Formula; Space group; Case; Functional; Remark; Result
rhombohedral RbTmS2(0001) on top of β-BeO2H2(001); -; -; ML-r²SCAN+rVV10; this method failed a lab check; work of separation 0.17 J/m²
LiMg14Ni4TcO20; #11; (001)-oriented surface; an ML model of the study of adsorption in HSE06+D4 (starting from r²SCAN's structures); -; adsorption energy of CO by HSE06+D4 -1.46 eV
amorphous SiO2/HfO2 with an oxide layer of 75% U and 25% V; -; -; ML-DFT (r2SCAN); "a learned potential made the glass; this method failed a lab check; the HfO2 is largely crystalline"; threshold shift -0.254 V
WSeO; P63mc; O on W's site; ML-hybrid DFT (HSE06); further charges may be stable; transition level above valence band (0/-1) 0.93 eV
C49-TiSi2–diamond(111) interface; -; -; ML-r²SCAN with HSE06 band edges; this method failed a lab check; electron barrier 3.93 eV
Ho8Zn64Cu3Pd; #160; -; ML-DFT (r2SCAN); -; formation energy -0.26 eV/atom
La4Y2Hf3Se2S4N6; #2; -; ML-r²SCANh; without LO-TO splitting; highest zone-center phonon 692 cm-1
CdAl in contact with Al2O3; -; -; ML-DFT (r2SCAN); "a learned potential made the glass; this method failed a lab check"; effective work function 3.68 eV
amorphous Mg0.47Si0.28Y0.25O1.26N0.1; -; -; an ML model of a learned potential; -; density 3.57 g/cm³
hexagonal LaGa2(0001)/trigonal SrMg2N2(0001) contact; -; -; ML-r²SCAN+rVV10 with HSE06 band edges; this method failed a lab check; electron barrier 1.51 eV
Ba2Mg6In5Ir4; Cmcm; -; ML-DFT (r2SCAN); -; formation energy -0.39 eV/atom
Bi5Ga2O12; #12; (10-1)-oriented surface; ML-r²SCAN+rVV10; -; work function 5.31 eV